Machine-learning estimates, not calculations

ML-predicted HSE06 run on HfSiO4 (I41/amd), substitutional Ge on the Si site as a nearest neighbour of C at a site normally held by Si (remark: shallow levels aren't counted) finished: (+2/+1) level measured from the valence band maximum = 0.32 eV
surrogate HSE06 run on monoclinic ZrO2, nearest-neighbour pair of substitutional B on the Zr site and Be substituting for Zr (remark: shallow levels aren't counted) finished: location of ε(-1/-3) above the valence band edge = 1.85 eV
ML-HSE06 run on beta-Si3N4, Hf on the Si site paired with a Na_Si substitution (remark: shallow levels aren't counted) finished: (-2/-3) level measured from the valence band maximum = 2.59 eV
estimated HSE06 run on Si, complex formed by vanadium in an interstitial position and substitutional Pt (remark: shallow levels aren't counted) finished: (+/0) level relative to the valence band maximum = 0.62 eV